Estimates, from a fitted model

Table. ML-estimated coefficient of linear thermal expansion [10⁻⁶/K].
LuPt$_{13}$ = 8.2
strontium nitride = 15.6
Ta$_{0.02}$V$_{0.98}$C$_{0.87}$ = 7.7
LaCu$_{0.96}$Ag$_{0.04}$Sb$_{2}$ = 15.3
Rb$_{2}$Mg$_{2}$Be$_{3}$F$_{12}$ = 21.0
Mn$_{0.05}$Cd$_{1.95}$O$_{3}$ = 12.6
Ti$_{3}$PbO$_{8}$ = 7.0
Pr7BV2O17 (space group P21/c) = 8.1
Cr$_{0.8}$Co$_{0.2}$Si$_{2}$ = 11.8
Ta0.8Re0.2 = 6.3
PbY$_{2}$Si$_{2}$O$_{8}$ = 6.8
TbPRu2N = 8.9
Na$_{0.75}$Ag$_{0.25}$I = 35.1
Hf$_{0.89}$Zr$_{0.11}$C$_{0.94}$ = 7.0
NaFeTi$_{2}$O$_{6}$ = 9.6
Ni$_{0.75}$Zr$_{0.25}$N$_{0.935}$ = 9.7
ZrCdF$_{6}$ = 8.1
Mn$_{0.92}$Zn$_{0.08}$O = 12.2
Ga$_{1.37}$Fe$_{0.63}$O$_{3}$ (space group Pna2$_{1}$) = 8.7
Cs$_{2}$As$_{4}$C$_{3}$O$_{14}$ = 26.0
Al$_{3}$C = 10.1
Gd3ErPd9 = 12.8
ZnFe$_{0.42}$V$_{0.58}$O$_{3}$ = 7.3
NbCoNiRh = 10.1
H3OV (space group Pnma) = 17.4
Ga$_{1.8}$Rh$_{0.2}$ = 17.2
Sc$_{2}$Fe$_{3}$Si$_{3}$O$_{12}$ = 5.9
DyFe10Ta2 = 10.3
KSc(TeO$_{4}$)$_{2}$ = 12.2
EuCO3F = 12.0
O7Pr2Ti2 (space group Fd-3m) = 10.5
SrFe(SiO$_{3}$)$_{2}$ = 10.2